These calculated values have been blurred a little, so none is exact

Crystal & Space group & Case & Theory & Remark & Result \\
\hline
CuAu-I ordered As$_{2}$GaIn & - & vacancy–Si defect pair (Vac$_{\mathrm{In}}$–Si$_{\mathrm{Ga}}$), chemically ordered alloy & approximate DFT-HSE06 & Si_Ga–v_In(-1) can rearrange into a lower defect; Si_Ga–v_In(-2) can rearrange into a lower defect; Si_Ga–v_In can rearrange into a lower defect & (-1/-2) defect level above the top of the valence band -0.02 eV \\
CdTe (cadmium telluride) & - & vacancy–In defect pair (Vac$_{\mathrm{Cd}}$–In$_{\mathrm{Cd}}$) & approximate DFT-HSE06 & - & E$_{b}$ (In$_{\mathrm{Cd}}^{+1}$ + Vac$_{\mathrm{Cd}}^{0}$ ⇌ (In$_{\mathrm{Cd}}$–Vac$_{\mathrm{Cd}}$)$^{+1}$, energy released on pairing) 0.07 eV \\
HfO$_{2}$ (hafnia) & Pca2$_{1}$ & vacancy–Si defect pair (Vac$_{\mathrm{O}}$–Si$_{\mathrm{Hf}}$) & approximate DFT-HSE06 & - & E$_{b}$ (Fermi level at the conduction band minimum, energy released on pairing) 1.85 eV \\
2H-tungsten disulfide & - & H–Ta defect pair (H$_{\mathrm{i}}$–Ta$_{\mathrm{W}}$) & approximate DFT-HSE06 & - & E$_{b}$ (Fermi level at the valence band maximum, energy released on pairing) 0.73 eV \\